Machine-learning estimates, not calculations

At the ML-r2SCAN+rVV10 level, CsAu(110) [Pm-3m] grown on SrZrO3(001) [Pnma] shows a separation work of 0.89 J m⁻².
At the ML-r2SCAN+rVV10 level, Y2BiO2(101) [I4/mmm] grown on ErMg(100) [Pm-3m] shows a separation work of 2.14 J m⁻².
According to ML-r2SCAN+rVV10, Pd20Te7(01-12) [R-3] grown on Ta2Ni(101) [I4/mcm] has a separation work of 4.12 J m⁻².
At the ML-r2SCAN+rVV10 level, ErMg(111) [Pm-3m] grown on Au(111) [Fm-3m] shows a separation work of 3.27 J m⁻².
At the ML-r2SCAN+rVV10 level, NdSe(100) [Fm-3m] grown on HfO2(111) [Fm-3m] (remark: this method failed a lab check: work of separation) shows a separation work of 0.99 J m⁻².
At the ML-r2SCAN+rVV10 level, Im-3m W(100) on Cmcm TaB(001) shows a separation work of 6.12 J m⁻².
According to ML-r2SCAN+rVV10, P21/m MoTe2(001) on P-62m Pd2Si(10-10) has a separation work of 1.38 J m⁻².
At the ML-r2SCAN+rVV10 level, Cu3TaS4(110) [P-43m] grown on Bi2In4S9(001) [P21/m] shows a separation work of 0.7 J m⁻².
According to ML-r2SCAN+rVV10, P63/mmc VP(10-10) on Cmmm Ta5B6(010) has a separation work of 4.95 J m⁻².
At the ML-r2SCAN+rVV10 level, Ti3B4(001) [Immm] grown on BiVO4(11-1) [C2/c] (remark: this method failed a lab check: work of separation) shows a separation work of 2.38 J m⁻².
At the ML-r2SCAN+rVV10 level, P213 CoSi(111) on P3121 IrGe4(0001) shows a separation work of 3.79 J m⁻².
According to ML-r2SCAN+rVV10, Pm-3m MgAg(100) on P63/mmc Hf(0001) has a separation work of 2.78 J m⁻².
According to ML-r2SCAN+rVV10, TaB2(10-11) [P6/mmm] grown on Cr2AlC(0001) [P63/mmc] has a separation work of 4.55 J m⁻².
At the ML-r2SCAN+rVV10 level, MgPd(111) [Pm-3m] grown on Mo3Si(111) [Pm-3n] shows a separation work of 3.35 J m⁻².
According to ML-r2SCAN+rVV10, GeSb2Te4(0001) [R-3m] grown on K2SO4(100) [Pnma] has a separation work of 0.15 J m⁻².
According to ML-r2SCAN+rVV10, LaRu2(100) [Fd-3m] grown on Bi2S3(100) [Pnma] (remark: this method failed a lab check: work of separation) has a separation work of 1.9 J m⁻².
According to ML-r2SCAN+rVV10, BaBiO3(111) [C2/m] grown on LaYO3(001) [Pnma] has a separation work of 2.18 J m⁻².
At the ML-r2SCAN+rVV10 level, ZrIr3(111) [Pm-3m] grown on ThP(100) [Fm-3m] shows a separation work of 3.2 J m⁻².
According to ML-r2SCAN+rVV10, Tl(0001) on Mo2N(001) (anti-anatase structure) (remark: this method has passed no lab check, and failed one on pairs that react) has an ideal work of separation (W_sep) of 1.61 J m⁻².
According to ML-r2SCAN+rVV10, PdAs2(100) [Pa-3] grown on Li3TaO4(001) [C2/c] (remark: this method failed a lab check: work of separation) has a separation work of 0.66 J m⁻².
According to ML-r2SCAN+rVV10, Ta2N(0001) [P-31m] grown on CdBr2(0001) [P63mc] [4H polytype] (remark: this method failed a lab check: work of separation) has a separation work of 0.89 J m⁻².
At the ML-r2SCAN+rVV10 level, Al(100) [Fm-3m] grown on MgCN2(11-20) [R-3m] (remark: this method failed a lab check: work of separation) shows a separation work of 0.45 J m⁻².
At the ML-r2SCAN+rVV10 level, P6/mmm LaGa2(10-12) on F-43m CdS(110) (remark: this method failed a lab check: work of separation) shows a separation work of 1.67 J m⁻².
At the ML-r2SCAN+rVV10 level, I4/mmm In(101) on P4/nmm BaHCl(101) (remark: this method failed a lab check: work of separation) shows a separation work of 0.45 J m⁻².